{"compound": "MgSiN₂(010) (Pna2₁)/Sr₂Si(100) (Pnma) heterostructure", "method": "ML-r2SCAN+rVV10 with HSE06 band edges", "VBO (film relative to the substrate) [eV]": -2.6}
{"compound": "Pnma Sr2Sn(001) on P-3m1 CaMg2Sb2(10-11)", "method": "ML-r2SCAN+rVV10 with HSE06 band edges", "VBO (film relative to the substrate) [eV]": 0.7}
{"compound": "Ho₂O₂Se(0001) (P3̄m1)/HfS₂(0001) (P3̄m1) heterostructure", "method": "ML-r2SCAN+rVV10 with HSE06 band edges", "remark": "4f levels left out", "VBO (film relative to the substrate) [eV]": 1.5}
{"compound": "F-43m SiC(111)B on Ia-3 Y2O3(110)", "method": "ML-r2SCAN+rVV10 with HSE06 band edges", "VBO (film relative to the substrate) [eV]": 2.5}
{"compound": "R-3m SrZrN2(10-14) on P-3m1 Bi2O2Se(0001)", "method": "ML-r2SCAN+rVV10 with HSE06 band edges", "VBO (film relative to the substrate) [eV]": 0.6}
{"compound": "HfO₂(001) (Pbca)/MgIn₂S₄(100) (Fd3̄m) heterostructure", "method": "ML-r2SCAN+rVV10 with HSE06 band edges", "VBO (film relative to the substrate) [eV]": -1.8}
{"compound": "I-4 ZnAl2Se4(001) on C2/c SrAl4O7(001)", "method": "ML-r2SCAN+rVV10 with HSE06 band edges", "VBO (film relative to the substrate) [eV]": 1.9}
{"compound": "C2/m MgMoO4(110) on I-42d SiS2(100)", "method": "ML-r2SCAN+rVV10 with HSE06 band edges", "VBO (film relative to the substrate) [eV]": -0.4}
{"compound": "GaN(110) (F4̄3m)/Sr₃V₂O₈(0001) (R3̄m) heterostructure", "method": "ML-r2SCAN+rVV10 with HSE06 band edges", "VBO (film relative to the substrate) [eV]": 2.1}
{"compound": "BaF₂(111) (Fm3̄m)/InN(0001)A (P6₃mc) heterostructure", "method": "ML-r2SCAN+rVV10 with HSE06 band edges", "VBO (film relative to the substrate) [eV]": -4.4}
{"compound": "Y₃TaO₇(100) (C222₁)/Gd₃NbO₇(100) (Cmcm) heterostructure", "method": "ML-r2SCAN+rVV10 with HSE06 band edges", "remark": "4f levels left out", "VBO (film relative to the substrate) [eV]": 0.0}
{"compound": "NaI(110) (Fm3̄m)/CaMoO₄(001) (I4₁/a) heterostructure", "method": "ML-r2SCAN+rVV10 with HSE06 band edges", "VBO (film relative to the substrate) [eV]": 2.2}
{"compound": "AlN(101̄0) (P6₃mc)/MgWO₄(010) (P2/c) heterostructure", "method": "ML-r2SCAN+rVV10 with HSE06 band edges", "VBO (film relative to the substrate) [eV]": 2.3}
{"compound": "BaMg₂Sb₂(0001) (P3̄m1)/B₆O(011̄2) (R3̄m) heterostructure", "method": "ML-r2SCAN+rVV10 with HSE06 band edges", "VBO (film relative to the substrate) [eV]": 0.9}
{"compound": "SiO₂(101) (P4₁2₁2)/SrGa₄O₇(001) (C2/c) heterostructure", "method": "ML-r2SCAN+rVV10 with HSE06 band edges", "VBO (film relative to the substrate) [eV]": -1.1}
{"compound": "Cu₂ZnSiTe₄(001) (I4̄2m)/TeO₃(011̄2) (R3̄c) heterostructure", "method": "ML-r2SCAN+rVV10 with HSE06 band edges", "VBO (film relative to the substrate) [eV]": 2.8}
{"compound": "KCl(100) (Fm3̄m)/Zn₂PN₃(100) (Cmc2₁) heterostructure", "method": "ML-r2SCAN+rVV10 with HSE06 band edges", "VBO (film relative to the substrate) [eV]": -2.4}
{"compound": "InTaO₄(010) (P2/c)/ZnAl₂O₄(110) (Fd3̄m) heterostructure", "method": "ML-r2SCAN+rVV10 with HSE06 band edges", "VBO (film relative to the substrate) [eV]": -0.4}
{"compound": "BaF₂(111) (Fm3̄m)/K₂PtS₂(011) (Immm) heterostructure", "method": "ML-r2SCAN+rVV10 with HSE06 band edges", "VBO (film relative to the substrate) [eV]": -5.1}
{"compound": "CaBr₂(010) (Pnnm)/CaSnF₆(011̄2) (R3̄) heterostructure", "method": "ML-r2SCAN+rVV10 with HSE06 band edges", "VBO (film relative to the substrate) [eV]": 4.2}
{"compound": "SrMg₂As₂(0001) (P3̄m1)/Pb₂OClF(001) (Cmme) heterostructure", "method": "ML-r2SCAN+rVV10 with HSE06 band edges", "VBO (film relative to the substrate) [eV]": 2.7}
{"compound": "Bi₂GeTe₄(0001) (R3̄m)/LiI(100) (Fm3̄m) heterostructure", "method": "ML-r2SCAN+rVV10 with HSE06 band edges", "VBO (film relative to the substrate) [eV]": 1.1}
{"compound": "Na₃OCl(100) (Pm3̄m)/SiC₂N₄(111) (Pn3̄m) heterostructure", "method": "ML-r2SCAN+rVV10 with HSE06 band edges", "VBO (film relative to the substrate) [eV]": 0.7}
{"compound": "LaCrO₃(100) (Pnma)/Al₂O₃(011̄2) (R3̄c) heterostructure, lattice match 2", "method": "ML-r2SCAN+rVV10 with HSE06 band edges", "VBO (film relative to the substrate) [eV]": 0.8}